Si₄Se [No. 63], at 300 K; ML-r²SCAN+rVV10; lattice thermal conductivity without isotope scattering: 23.8 W/(m K)
Ba6HfO8 [Fm-3m]; ML-r2SCAN; effective mass of electrons: 0.62 mₑ
CsY₂F₇ [No. 65], at 300 K; ML-r2SCAN; lattice thermal conductivity without isotope scattering: 2.23 W/(m K)
(101) TaW₄Sb surface [No. 139]; ML-RPBE; ΔE_O (RPBE): -1.50 eV
(100) Y₂ZnO₄ surface [No. 64]; ML-r2SCAN; ionisation energy: 5.82 eV
La11TaH41C12O3 [P-1]; ML-r²SCAN+rVV10; hole mass: 7.9 mₑ
(0001) Cd₂VBiO₆ surface [No. 146]; ML-r2SCAN; surface energy: 0.53 J m-2
calcium phosphide [No. 62]; ML-r2SCAN; clamped-ion permittivity ε_∞ computed with the r2SCAN functional: 7.12
NdSiSbO6 [P312]; ML-GW (G₀W₀@r²SCAN) (remark: 4f levels left out); predicted E_gap: 6.71 eV
amorphous As36Sr34La30 oxide; ML-r2SCAN (remark: a learned potential made the glass); energy of formation: -2.90 eV per atom
K5Mg3Zn2Sb5 [Ibam]; ML-r²SCAN and r²SCAN+rVV10; high-frequency dielectric constant ε_∞: 7.47
KPrCd2S4 [P-3m1], (10-13) surface; ML-r2SCAN (remark: 4f levels left out); ionisation energy: 5.13 eV
La₃YO₆ [No. 148]; ML-PBE0 (remark: without LO-TO splitting); top zone-centre optical mode: 565 1/cm
RbZrCoSnO₆ [No. 4]; ML-G0W0 with spin-orbit coupling; predicted E_gap: 3.63 eV
Mg₂Pd₅Ga [No. 55]; ML-r2SCAN; predicted E_gap: 0.00 eV
(101̄2) HfHo₃ surface [No. 194]; an ML model of the study of adsorption in HSE06 (starting from r²SCAN's structures); HSE06 ΔE_ads(H): -1.11 eV
Na₅LaSe₄ [No. 12]; ML-HSE06; predicted E_gap: 2.97 eV
Al3V18S4 [P4mm], (114) surface; ML-r2SCAN; work function: 4.05 eV
Na₆Sr₃HgP₆ [No. 14]; ML-r2SCAN; high-frequency dielectric constant ε_∞: 7.53
Ca3La3Ti2In2Pt14 [P4/mmm]; ML-r2SCAN; Drude plasma frequency: 3.16 eV
Al₂GeSe [No. 122], Se-on-Al antisite; ML-DD-RSH-CAM (remark: further charges may be stable); acceptor ionization energy (0/-): 0.86 eV
Cu₂InAlS₄ [No. 121], substitutional P on the S site; ML-r²SCAN with HSE06 band edges (remark: further charges may be stable); acceptor ionization energy (0/-): 0.86 eV
(130) GdNiGe₂ surface [No. 63]; ML-r2SCAN; work function: 4.05 eV
(101) GdRh₆ surface [No. 123]; ML-r2SCAN; surface energy: 2.02 J m-2